InRb2ScTe6 [I-42d, No. 122] by ML-r2SCAN+rVV10 => mh* 1.0 m₀
interface between TiNiGa and 4H-SiC (000-1) by ML-r2SCAN with HSE06 band edges (remark: this method failed a lab check) => ΦBn 1.1 eV